{"formula": "monoclinic BaCrNiMoSe2O12", "sg": "#14", "case": "V_Mo migration, ion charge: 2, path: the easiest", "xc": "ML-r²SCAN on a learned potential's paths", "migration energy barrier [eV]": 2.50}
{"formula": "Ba2TiSi2O8", "sg": "P4bm", "case": "Ga on Si's site, in the growth that favours it most", "xc": "ML-r²SCAN with HSE06 band edges", "remark": "further charges may be stable", "defect formation energy at mid-gap [eV]": 0.62}